Q: What does ML-r2SCAN+U give for FeO₆Si₂Sr [#14]?
A: The hole effective mass is 34 mₑ.

Q: What does ML-r2SCAN give for Al₃Be₇Ir₄Pt₄Ru₂ (10-1) [#12]?
A: The E_vac − E_F is 4.8 eV.

Task: estimate the ML-r2SCAN result for Cu₆F₁₁O [#1].
Answer: G 32 GPa

Q: What does ML-r2SCAN+U give for F₄Li₂₂Mn₁₁O₂₀ [#5]?
A: The formation energy per atom is -2.2 eV/atom.

Task: estimate the ML-HSE06 result for melilite-type Ge₂MnO₇Sr₂.
Answer: estimated electronic band gap 3.4 eV

Q: What does ML-r2SCAN+rVV10 give for BaPdS₃Sc [#62]?
A: The estimated electronic band gap is 0.0 eV.

Q: What does ML-r2SCAN give for a film of NbIr on GaN(000-1)?
A: The areal energy density of the interface is 1.1 J/m^2.

Task: estimate the ML-r2SCAN result for Au₃O₄Rb₃Se₂ [#127].
Answer: G 11 GPa

Q: What does ML-r2SCAN+U give for As₃La₁₀Ni₆O₂₁Sn₄Tl₃ [#146] (at 300 K)?
A: The isotopically pure κ_ph is 1.4 W/m-K.

Task: estimate the ML-r2SCAN, quasi-harmonic to first order result for La₂NiSi [#26].
Answer: r2SCAN-calculated average linear thermal expansivity at room temperature 11 ×10⁻⁶ K⁻¹

Task: estimate the ML-r2SCAN result for LaMn₂ [#166].
Answer: estimated electronic band gap 0.0 eV

Task: estimate the ML-r2SCAN+rVV10 result for H₂O₄SiZn [#14].
Answer: estimated electronic band gap 4.5 eV

Task: estimate the ML-r2SCAN+rVV10 result for the NiAl(110)/N-terminated antiperovskite-type Ti₃AlN(001) interface (remark: this method failed a lab check).
Answer: separation work 2.7 J/m^2

Task: estimate the ML-r2SCAN result for La3Al5SiO14 [P3].
Answer: low-frequency dielectric constant 18

Q: What does ML-r2SCAN+rVV10 give for amorphous Ge63P13S24 (remark: a learned potential made the glass)?
A: The formation energy per atom is 0.0 eV/atom.

Task: estimate the ML-r2SCAN+rVV10 result for Au₂CaF₈ (001) [#12] (from the bulk band edges).
Answer: ionization potential 8.9 eV